Surrogate-model predictions

Formula  Space group  Case  Method  Remark  Result
rhombohedral LaAlO3  R-3c  vacancy of O next to interstitial Li  ML-HSE06  shallow levels aren't counted  transition level above valence band (+3/+1) 3.28 eV
monoclinic hafnium zirconate (HfZrO₄)  No. 7  Cr–Ba complex (Crᵢ–Ba_Zr), chemically ordered alloy  ML-estimated HSE06  shallow levels aren't counted  transition level above valence band (-2/-3) 5.19 eV
θ-aluminum(III) oxide  -  Sn–F complex (SnAl–FO)  ML-HSE06  shallow levels aren't counted  transition level above valence band (+2/0) 3.87 eV
2H-moly disulfide  -  W–Mg complex (WMo–MgMo)  ML-estimated HSE06  shallow levels aren't counted  transition level above valence band (-2/-3) 1.01 eV
monoclinic ZrO2  P21/c  Mo on Zr's site next to Si on O's site  surrogate HSE06  shallow levels aren't counted  transition level above valence band (-2/-3) 4.96 eV
A-type lanthanum sesquioxide  -  F–C complex (FO–CLa)  ML-predicted HSE06  shallow levels aren't counted  transition level above valence band (+2/-2) 3.91 eV
zincite (zinc monoxide)  -  N–Al complex (NO–AlZn)  ML-estimated HSE06  shallow levels aren't counted  transition level above valence band (+1/0) 0.57 eV
zinc-blende InP  F-43m  B on In's site next to interstitial Co  ML-predicted HSE06  shallow levels aren't counted  transition level above valence band (+2/+1) 0.38 eV